Estimated by a model fitted to DFT

When tetragonal SnO$_{2}$(101) on a monoclinic SrGa$_{4}$O$_{7}$(100) substrate is calculated with ML-estimated r²SCAN+rVV10, the interface separation energy is 2 J m⁻².
When monoclinic MgWO$_{4}$(110) on an orthorhombic CrSBr(001) substrate is calculated with ML-estimated r²SCAN+rVV10, the interface separation energy is 0.3 J m⁻².
When cubic YSb(100) on an orthorhombic BaAg$_{2}$(011) substrate is calculated with ML-estimated r²SCAN+rVV10, the interface separation energy is 0.9 J m⁻².
When hexagonal Zr$_{5}$Si$_{3}$(10$\bar{1}$0) on a tetragonal SnO(001) substrate is calculated with ML-estimated r²SCAN+rVV10 (remark: this method failed a lab check: work of separation), the interface separation energy is 1.5 J m⁻².
We ran ML-estimated r²SCAN+rVV10 on trigonal Ta$_{2}$C(01$\bar{1}$1) on a hexagonal Ti(10$\bar{1}$1) substrate and found that its interface separation energy is 4.5 J m⁻².
We ran ML-estimated r²SCAN+rVV10 on tetragonal Co$_{2}$B(110) on a hexagonal MgB$_{2}$(0001) substrate and found that its interface separation energy is 5.3 J m⁻².
When Cmce LaOS(110) on Fm-3m Xe(100) is calculated with ML-estimated r²SCAN+rVV10, the interface separation energy is 0.2 J m⁻².
When cubic Nb(110) on a tetragonal ZrSiO$_{4}$(110) substrate is calculated with ML-estimated r²SCAN+rVV10 (remark: this method failed a lab check: work of separation), the interface separation energy is 1.7 J m⁻².
When cubic SnTe(110) on a cubic La$_{2}$Zr$_{2}$O$_{7}$(110) substrate is calculated with ML-estimated r²SCAN+rVV10, the interface separation energy is 0.5 J m⁻².
We ran ML-estimated r²SCAN+rVV10 on tetragonal TiGa$_{3}$(001) on a cubic Pt(100) substrate and found that its interface separation energy is 4.8 J m⁻².
We ran ML-estimated r²SCAN+rVV10 on tetragonal MoO$_{2}$(100) on an orthorhombic RuAl$_{2}$(001) substrate (remark: this method failed a lab check: work of separation) and found that its interface separation energy is 2.3 J m⁻².
When the Au(001)/V$_{2}$O$_{5}$(001) interface is calculated with ML-estimated r²SCAN+rVV10 (remark: this method failed a lab check: a work of adhesion's change between two substrates), the work of interfacial separation per unit area is 0.6 J m⁻².
When tetragonal FePt(001) on a tetragonal PbTiO$_{3}$(100) substrate is calculated with ML-estimated r²SCAN+rVV10 (remark: this method failed a lab check: work of separation), the interface separation energy is 1.8 J m⁻².
When hexagonal PtSn(10$\bar{1}$0) on a rhombohedral Mo$_{3}$Te$_{4}$(11$\bar{2}$0) substrate is calculated with ML-estimated r²SCAN+rVV10, the interface separation energy is 0.9 J m⁻².
We ran ML-estimated r²SCAN+rVV10 on hexagonal VB$_{2}$(10$\bar{1}$1) on a hexagonal WB$_{2}$(0001) substrate and found that its interface separation energy is 5.2 J m⁻².
When orthorhombic ZrSi$_{2}$(021) on a hexagonal SrIn$_{2}$P$_{2}$(10$\bar{1}$0) substrate is calculated with ML-estimated r²SCAN+rVV10 (remark: this method failed a lab check: work of separation), the interface separation energy is 0.8 J m⁻².
We ran ML-estimated r²SCAN+rVV10 on orthorhombic Y$_{3}$TaO$_{7}$(110) on a rhombohedral Bi$_{2}$GeTe$_{4}$(0001) substrate and found that its interface separation energy is 0.4 J m⁻².
We ran ML-estimated r²SCAN+rVV10 on orthorhombic Y$_{4}$C$_{5}$(100) on a trigonal CaMg$_{2}$N$_{2}$(0001) substrate (remark: this method failed a lab check: work of separation) and found that its interface separation energy is 1 J m⁻².
We ran ML-estimated r²SCAN+rVV10 on P63/mmc Co(10-10) on R-3m RbErS2(10-14) (remark: this method failed a lab check: work of separation) and found that its interface separation energy is 1.4 J m⁻².
We ran ML-estimated r²SCAN+rVV10 on Pm-3m SmRh(111) on Cmcm Gd3NbO7(111) (remark: this method failed a lab check: work of separation) and found that its interface separation energy is 1.9 J m⁻².
When hexagonal Ru(10$\bar{1}$1) on a rhombohedral PdCoO$_{2}$(0001) substrate is calculated with ML-estimated r²SCAN+rVV10, the interface separation energy is 5.5 J m⁻².
When orthorhombic ScGe$_{2}$(021) on a tetragonal SnO(001) substrate is calculated with ML-estimated r²SCAN+rVV10 (remark: this method failed a lab check: work of separation), the interface separation energy is 0.7 J m⁻².
We ran ML-estimated r²SCAN+rVV10 on the Re(0001)/WSi$_{2}$(110) interface (remark: this method has passed no lab check, and failed one on pairs that react) and found that its work of interfacial separation per unit area is 4.8 J m⁻².
When cubic Al(110) on an orthorhombic YGe$_{3}$(010) substrate is calculated with ML-estimated r²SCAN+rVV10, the interface separation energy is 2.2 J m⁻².